ML-PBEsol + SOC predicts that Ir₂PtRh₅ (I4/mmm, #139) has an intrinsic resistivity at 300 K of 8.6 micro-ohm cm.
ML-r2SCAN meta-GGA gives HfLu₄N₅ (I4/m, #87) an intrinsic resistivity at 300 K of 15.2 micro-ohm cm.
ML-r2SCAN meta-GGA gives La₁₂Sn₃Zn (P4/mmm, #123) an intrinsic resistivity at 300 K of 127 micro-ohm cm.
ML-DFT (PBEsol) predicts that Sc2Ta15Ge20Ir18 (P6/mmm) has an intrinsic resistivity at 300 K of 110 micro-ohm cm.
ML-r2SCAN meta-GGA predicts that BeC₂Mo₂ (R3m, #160) has an intrinsic resistivity at 300 K of 31.4 micro-ohm cm.
ML-r2SCAN meta-GGA gives Ni₃Zr₅ (P6₃/mcm, #193) an intrinsic resistivity at 300 K of 152 micro-ohm cm.
ML-r2SCAN meta-GGA predicts that ThNiCu (Pmma) has an intrinsic resistivity at 300 K of 35.0 micro-ohm cm.
ML-r2SCAN meta-GGA predicts that CaMn₄SrTc₄Zr₂ (P3̄m1, #164) has an intrinsic resistivity at 300 K of 86 micro-ohm cm.
ML-r2SCAN meta-GGA predicts that Mg₃Pd₆Sr₅Zn₇ (R3̄m, #166) has an intrinsic resistivity at 300 K of 29.0 micro-ohm cm.
ML-r2SCAN meta-GGA gives In₅Si₃Ta₁₄ (P4/mmm, #123) an intrinsic resistivity at 300 K of 98 micro-ohm cm.
ML-r2SCAN meta-GGA predicts that D0a NbNi₃ has an intrinsic resistivity at 300 K of 23.8 micro-ohm cm.
ML-r2SCAN meta-GGA gives B₅BeCr₃ (Cmcm, #63) an intrinsic resistivity at 300 K of 27.9 micro-ohm cm.
ML-PBEsol + SOC predicts that Ti3Pt (Pm-3n) has an intrinsic resistivity at 300 K of 65 micro-ohm cm.
ML-r2SCAN meta-GGA predicts that CsHo₂Te₃ (R3m, #160) has an intrinsic resistivity at 300 K of 61 micro-ohm cm.
ML-r2SCAN meta-GGA gives ScTa6Ge (P4/nmm) an intrinsic resistivity at 300 K of 66 micro-ohm cm.
ML-r2SCAN meta-GGA predicts that SrPt4Si12 (Im-3) has an intrinsic resistivity at 300 K of 77 micro-ohm cm.
ML-r2SCAN meta-GGA predicts that Sr₃Ti (R3m, #160) has an intrinsic resistivity at 300 K of 64 micro-ohm cm.
ML-r2SCAN meta-GGA predicts that B₄ThV (Cmmm, #65) has an intrinsic resistivity at 300 K of 31.2 micro-ohm cm.
ML-r2SCAN meta-GGA gives Co₃Ni (Pmmn, #59) an intrinsic resistivity at 300 K of 2.81 micro-ohm cm.
ML-r2SCAN meta-GGA predicts that Cu₂Si (Pnma, #62) has an intrinsic resistivity at 300 K of 12.2 micro-ohm cm.
ML-r2SCAN meta-GGA predicts that LiEr6S8 (Fm-3m) has an intrinsic resistivity at 300 K of 24.4 micro-ohm cm.
ML-r2SCAN meta-GGA predicts that N₄NbTi₄ (C2/m, #12) has an intrinsic resistivity at 300 K of 42.1 micro-ohm cm.
ML-r2SCAN meta-GGA gives Al₃C₃Zr (P6₃/mmc, #194) an intrinsic resistivity at 300 K of 23.7 micro-ohm cm.
ML-r2SCAN meta-GGA gives Au₆Ba₂InSi (R3, #146) an intrinsic resistivity at 300 K of 62 micro-ohm cm.
ML-r2SCAN meta-GGA predicts that Co₂Ge₇La₂Mg₅Ni₃ (P4/mmm, #123) has an intrinsic resistivity at 300 K of 29.8 micro-ohm cm.
ML-r2SCAN meta-GGA gives Cu₃GaHo₁₅Tl₉Zn₂ (P6̄m2, #187) an intrinsic resistivity at 300 K of 102 micro-ohm cm.
ML-r2SCAN meta-GGA gives CoCrRh₂ (P2₁/m, #11) an intrinsic resistivity at 300 K of 20.4 micro-ohm cm.
ML-r2SCAN meta-GGA gives Sc4Y5C9 (P-6m2) an intrinsic resistivity at 300 K of 89 micro-ohm cm.
ML-r2SCAN meta-GGA gives As₈Ge₆W₁₃ (P3̄m1, #164) an intrinsic resistivity at 300 K of 59 micro-ohm cm.
ML-r2SCAN meta-GGA predicts that Zr3BiTeW (P2/m) has an intrinsic resistivity at 300 K of 61 micro-ohm cm.
ML-r2SCAN meta-GGA gives TbRh4Si (Cmmm) an intrinsic resistivity at 300 K of 25.0 micro-ohm cm.
ML-r2SCAN meta-GGA predicts that AlAu₂Zn (P3̄m1, #164) has an intrinsic resistivity at 300 K of 8.3 micro-ohm cm.